Approximate values from a learned model for real and hypothetical materials (not first-principles results)

interface of LaSc0.25Al0.75O3 with LaLu0.25Sc0.75O3 on a (001) SrGeO3 substrate | an ML model of a dielectric-dependent hybrid with spin–orbit coupling (remark: this method failed a lab check) | conduction band discontinuity ΔE_c (positive if higher in LaSc0.75Lu0.25O3): 0.28 eV
interface of SrGeO3 with YIn0.5Sc0.5O3 on a (001) AgTaO3 substrate | an ML model of a dielectric-dependent hybrid with spin–orbit coupling (remark: this method failed a lab check) | conduction band discontinuity ΔE_c (positive if higher in YSc0.5In0.5O3): 3.95 eV
interface of NaSbO3 with YSc0.5Al0.5O3 on a (001) LSAT substrate | an ML model of a dielectric-dependent hybrid with spin–orbit coupling (remark: this method failed a lab check) | conduction band discontinuity ΔE_c (positive if higher in YAl0.5Sc0.5O3): 3.90 eV
interface of β-Ga2O3 with β-Ga1.75Al0.25O3 on a (001) β-In0.5Ga1.5O3 substrate | an ML model of a dielectric-dependent hybrid with spin–orbit coupling (remark: this method failed a lab check) | conduction band discontinuity ΔE_c (positive if higher in β-Al0.25Ga1.75O3): 0.16 eV